Machine-learning estimates, not calculations

When V3B4 (110) with an YCo5 (11-21) overlayer is calculated with ML-estimated r²SCAN+rVV10, the work of separation is 4.34 J/m².
We ran ML-estimated r²SCAN+rVV10 on MoB2 (10-14) with a TiSe (10-10) overlayer and found that its work of separation is 1.89 J/m².
When Zr3Te (101) with a Pt (100) overlayer is calculated with ML-estimated r²SCAN+rVV10, the work of separation is 4.93 J/m².
When Ru (0001) with a Nb3Ge (110) overlayer is calculated with ML-estimated r²SCAN+rVV10, the work of separation is 4.92 J/m².
We ran ML-estimated r²SCAN+rVV10 on P-6m2 MoC(10-10) on Fd-3m LiGa(110) and found that its work of separation is 2.72 J/m².
When Y2Si2O7 (110) with a Co2MnSi (111) overlayer is calculated with ML-estimated r²SCAN+rVV10 (remark: this method failed a lab check: work of separation), the work of separation is 1.53 J/m².
When TaSe3 (10-2) with an YB2 (10-11) overlayer is calculated with ML-estimated r²SCAN+rVV10, the work of separation is 1.64 J/m².
When SrCN2 (01-12) with a Ti (10-11) overlayer is calculated with ML-estimated r²SCAN+rVV10 (remark: this method failed a lab check: work of separation), the work of separation is 1.32 J/m².